ML estimates

We ran ML-r²SCAN on the (11-1) facet of monoclinic Na2Pd5Si3 [C2/c, #15] and found that its work function is 3.41 eV.
We ran ML-r²SCAN on amorphous SiO2/HfO2 with an oxide layer of Bi, at 3.6×10¹⁴ cations/cm² (remark: a learned potential made the glass; this method failed a lab check; the HfO2 is largely crystalline) and found that its ΔVth is -0.719 V.
We ran ML-r2SCAN+rVV10 with HSE06 band edges on F substituting for S in monoclinic arsenic(III) sulfide [P2_1/c, #14] (in the growth limit that most favours this defect) (remark: further charges may be stable) and found that its E_form (EF at midgap) is 1.14 eV.
When the Sb self-interstitial in cubic aluminum antimonide is calculated with ML-HSE06 (remark: further charges may be stable), the donor level (0/1+) above Ev is 0.62 eV.
When C14Na32Nb2O8P2 [P21] is calculated with ML-r2SCAN+rVV10, the hole effective mass is 6.1 m₀.
We ran ML-r2SCAN with HSE06 band edges on O substituting for S in trigonal CsY2AsS2 [P-3m1, #164] (in the growth limit that most favours this defect) (remark: further charges may be stable) and found that its E_form (EF at midgap) is 0.87 eV.
We ran ML-r²SCAN on rhombohedral KBa3NbO6 [R-3c, #167] and found that its compression modulus is 81 GPa.
We ran ML-r²SCAN on cubic Y12Pd6In [Im-3, #204] and found that its compression modulus is 62 GPa.
When the KTaO3–SrHf0.5Ti0.5O3 heterointerface, pseudomorphic on KTaO3(001) is calculated with an ML model of a dielectric-dependent hybrid+SOC (remark: this method failed a lab check), the band offset CBM(SrHf0.5Ti0.5O3) − CBM(KTaO3) is 0.95 eV.
We ran ML-r2SCAN+U on Cu2SnGePt4O14 [P21] and found that its estimated energy gap is 1.13 eV.
When La substituting for Ba in orthorhombic BaSc2Te4 [Pnma, #62] (in the growth limit that most favours this defect) is calculated with ML-r2SCAN+rVV10 with HSE06 band edges (remark: further charges may be stable), the E_form (EF at midgap) is -0.33 eV.
When an interstitial Ni atom in triclinic As2Se2O [P-1, #2] is calculated with an ML model of the study of a defect (r2SCAN+rVV10, against HSE06's band edges) (remark: further charges may be stable), the ΔEf of the defect at midgap under optimal growth conditions for its formation is 1.40 eV.
When the NaTa0.25Nb0.75O3–LaAl0.75Lu0.25O3 heterointerface, pseudomorphic on KTa0.5Sb0.5O3(001) is calculated with an ML model of a dielectric-dependent hybrid+SOC (remark: this method failed a lab check), the band offset VBM(NaTa0.25Nb0.75O3) − VBM(LaAl0.75Lu0.25O3) is -0.10 eV.
When a dilute Si dopant in fcc silver is calculated with ML-r²SCAN, the solution enthalpy referenced to the pure solute element is 0.88 eV.
When the (10-12) facet of trigonal Au3NbAl2 [P-3m1, #164] is calculated with ML-PBEsol, the surface energy is 1.31 J m⁻².
We ran ML-r²SCAN on a dilute Si solute in Ga [Im-3m] and found that its solution enthalpy referenced to the pure solute element is 0.79 eV.
When cubic Zr7ReN8 [Fm-3m, #225] is calculated with ML-r²SCAN, the ΔEf is -1.68 eV per atom.
When the (0001) facet of trigonal KSiTe3 [P-31m, #162] is calculated with ML-r2SCAN+rVV10, the ionisation energy is 4.20 eV.
When the (010) facet of orthorhombic Sc2OSe2 [Pnma, #62] is calculated with ML-r2SCAN+rVV10, the ionisation energy is 5.92 eV.
When the antiferroelectric PbZrO3(100)/tetragonal CuGaS2(110) heterojunction is calculated with ML-r2SCAN+rVV10 with HSE06 band edges, the band offset VBM(PbZrO3) − VBM(CuGaS2) is -0.47 eV.
When Ni substituting for Cu in kesterite-type copper magnesium tin selenide (in the growth limit that most favours this defect) is calculated with ML-r2SCAN with HSE06 band edges (remark: further charges may be stable), the E_form (EF at midgap) is 0.48 eV.
We ran an ML model of a dielectric-dependent hybrid+SOC on the β-Al0.5In0.25Ga1.25O3–β-Al1.25In0.5Ga0.25O3 heterointerface, pseudomorphic on β-Ga2O3(001) (remark: this method failed a lab check) and found that its band offset CBM(β-Al1.25In0.5Ga0.25O3) − CBM(β-Al0.5In0.25Ga1.25O3) is 0.24 eV.
When orthorhombic V2O(AsO4)2 [Pnma, #62] is calculated with ML-r2SCAN+U, the electron effective mass m* is 7.2 m₀.
When orthorhombic Hf3Si [Pnma, #62] is calculated with ML-r²SCAN, the estimated energy gap is 0.00 eV.
When non-crystalline Ge24As56Te20 (at.%) is calculated with ML-HSE06 (remark: a learned potential made the glass), the estimated electronic band gap ignoring tail states is 1.45 eV.
We ran ML-r2SCAN+U on the Y_Ni + Ni_Y antisite pair in orthorhombic Y4Ni3S10 [Cmce, #64] (charge: 0) and found that its swap energy ΔE_swap for two nearby atoms is 2.68 eV.
We ran ML-r2SCAN+U on monoclinic Tl3MoF7 [Cm, #8] and found that its hole effective mass is 5.1 m₀.
When BiSbSeS2 [Pnma] is calculated with ML-r2SCAN+rVV10, the directionally averaged lattice thermal conductivity κl at room temperature for a monoisotopic composition (Peierls–Boltzmann equation, r2SCAN) is 1.25 W m-1 K-1.
When an interstitial Cl atom in orthorhombic Sr2PO3N [Pnma, #62] (in the growth limit that most favours this defect) is calculated with ML-r2SCAN with HSE06 band edges (remark: further charges may be stable), the E_form (EF at midgap) is 4.71 eV.
When Ba8Sr7CaO16 [P3121] is calculated with ML-r²SCAN, the high-frequency relative permittivity is 3.69.
When Al11As16 [P-4m2] is calculated with ML-r²SCAN, the modulus of elasticity in shear is 30.4 GPa.
We ran ML-r2SCAN with HSE06 band edges on a Ti vacancy in monoclinic Ba2Ti4O9F2 [C2/m, #12] (remark: further charges may be stable) and found that its acceptor level (1-/0) above Ev is 1.53 eV.